{"formula": "MnSe2S4", "sg": "C2/m", "xc": "ML-r²SCAN+rVV10", "bulk modulus B_0 [GPa]": 28.4}
{"formula": "SrPbTeO6", "sg": "#149", "xc": "ML-r2SCAN", "CBM effective mass [m0]": 0.47}